Surrogate-model predictions

* ScSe(100) (Fm$\bar{3}$m)/GaSb(100) (F$\bar{4}$3m): ML-r2SCAN+rVV10 (remark: this method failed a lab check: work of separation) work of separation 0.92 J/m2
* Ti$_2$O$_3$(01$\bar{1}$2) (R$\bar{3}$c)/Ni(110) (Fm$\bar{3}$m): ML-r2SCAN+rVV10 work of separation 3.17 J/m2
* InPS$_4$(100) (I$\bar{4}$)/CaGa$_4$O$_7$(100) (C2/c): ML-r2SCAN+rVV10 work of separation 1.08 J/m2
* YSi$_2$(10$\bar{1}$1) (P6/mmm)/CaWO$_4$(001) (I4$_1$/a): ML-r2SCAN+rVV10 (remark: this method failed a lab check: work of separation) work of separation 0.54 J/m2
* CuAl(10$\bar{1}$) (C2/m)/Sr$_2$Ge(001) (Pnma): ML-r2SCAN+rVV10 (remark: this method failed a lab check: work of separation) work of separation 1.68 J/m2
* Sr(111) on YF3(001) (β-YF3 structure): ML-r2SCAN+rVV10 (remark: this method failed a lab check: a work of adhesion's change between two substrates) work of separation 0.89 J/m2
* Pm-3m ErMg(110) on P3121 IrGe4(10-11): ML-r2SCAN+rVV10 work of separation 2.74 J/m2
* PtTe(0001) (R$\bar{3}$m)/Ti$_2$AlN(0001) (P6$_3$/mmc): ML-r2SCAN+rVV10 work of separation 2.67 J/m2